According to ML-r2SCAN meta-GGA, a neutral Ge vacancy (V_{Ge}) in NbGeSc [Pnma] (at the Ge-rich extreme) has an E_form of 3.79 eV.
According to ML-r2SCAN meta-GGA, a neutral N vacancy in InSi3N5 [Imm2] (N-rich) has an E_form of 3.25 eV.
At the ML-r2SCAN meta-GGA level, a neutral W vacancy (Vac_{W}) in V8W [I4/mmm] (at the W-rich extreme) shows an E_form of 3.35 eV.
According to ML-r2SCAN meta-GGA, a neutral Ca vacancy (V_{Ca}) in CaPtSi [P213] (at the Ca-rich extreme) has an E_form of 3.38 eV.
According to ML-r2SCAN+rVV10, a neutral S vacancy (V_{S}) in Sb4ZnS3 [I4/mmm] (at the S-rich extreme) has an E_form of 1.19 eV.
At the ML-r2SCAN meta-GGA level, a neutral O vacancy (V_{O}) in LuSb2O6 [Immm] (at the O-rich extreme) shows an E_form of 2.24 eV.
At the ML-r2SCAN meta-GGA level, a neutral P vacancy (V_{P}) in La4Zn5P [Pmmn] (at the P-rich extreme) shows an E_form of 3.81 eV.
According to ML-r2SCAN meta-GGA, a neutral O vacancy (V_{O}) in SnSm2ZrO7 [P4122] (at the O-rich extreme) has an E_form of 4.57 eV.
At the ML-r2SCAN meta-GGA level, a neutral S vacancy (V_{S}) in Mn6Zn3Fe2SbS15 [Fd-3m] (at the S-rich extreme) shows an E_form of 2.12 eV.
At the ML-DFT (PBEsol) level, a neutral Pt vacancy (V_{Pt}) in LaPt2Ag [I4/mmm] (at the Pt-rich extreme) shows an E_form of 1.08 eV.
At the ML-r2SCAN meta-GGA level, a neutral Be vacancy (V_{Be}) in BeGaBO4 [I-4] (at the Be-rich extreme) shows an E_form of 9.85 eV.
At the ML-r2SCAN meta-GGA level, a neutral Cu vacancy (V_{Cu}) in PdCuZn2 [Cmcm] (at the Cu-rich extreme) shows an E_form of 0.73 eV.
According to ML-r2SCAN meta-GGA, a neutral O vacancy (V_{O}) in tetragonal TbPO4 (at the O-rich extreme) has an E_form of 5.40 eV.
According to ML-r2SCAN+rVV10, a neutral N vacancy (V_{N}) in Ca2Hg2N [R-3m] (at the N-rich extreme) has an E_form of 2.03 eV.
According to ML-r2SCAN+rVV10, a neutral Sn vacancy (V_{Sn}) in Rb2Pb2Sn3 [Pnma] (at the Sn-rich extreme) has an E_form of 1.10 eV.
According to ML-DFT (PBEsol), a neutral Au vacancy in Sr3Au2Ga [Pnma] (Au-rich) has an E_form of 1.65 eV.
At the ML-r2SCAN meta-GGA level, a neutral N vacancy in Co2NiCuN [P4/mmm] (N-rich) shows an E_form of 0.89 eV.
At the ML-r2SCAN+rVV10 level, a neutral B vacancy (V_{B}) in TiBN [Immm] (at the B-rich extreme) shows an E_form of 0.58 eV.
According to ML-r2SCAN meta-GGA, a neutral O vacancy (V_{O}) in Ho3WO7 [C2221] (at the O-rich extreme) has an E_form of 5.49 eV.
At the ML-r2SCAN meta-GGA level, a neutral S vacancy in Rb4GeS4 [Cc] (S-rich) shows an E_form of 2.30 eV.
At the ML-r2SCAN meta-GGA level, a neutral N vacancy (V_{N}) in LaWN3 [C2/c] (at the N-rich extreme) shows an E_form of 3.10 eV.
According to ML-r2SCAN meta-GGA, a neutral Se vacancy in Yb2MgSe4 [Fd-3m] (Se-rich) has an E_form of 2.50 eV.
According to ML-r2SCAN+rVV10, a neutral Te vacancy (V_{Te}) in Sc2GeTe [R-3m] (at the Te-rich extreme) has an E_form of 3.81 eV.
According to ML-r2SCAN meta-GGA, a neutral C vacancy (V_{C}) in ε-Fe2N-type W2C (at the C-rich extreme) has an E_form of 0.33 eV.